Estimated by a model fitted to DFT

With estimated DFT-HSE06, we obtain for the (V_{As} + K_{i}) complex in CuAu-type InGaAs2 (ordered alloy) a binding energy (positive if they attract) (v_As(+1) + K_i(+1) → v_As–K_i(+2)) of 0.06 eV.
Calculations on Si on Zr's site next to interstitial H in HfZrO4 (Pc) (an ordered alloy) with ML-predicted DFT-HSE06 yield a binding energy (positive if they attract) (between neutral defects) of 1.08 eV.